HfNbVO6 in Pc, monoclinic
functional: ML-r2SCAN
maximum local magnetic moment: 1.44 μB

BaLa5GaFeGe5 in P4/mmm, tetragonal
functional: ML-r2SCAN
maximum local magnetic moment: 2.87 μB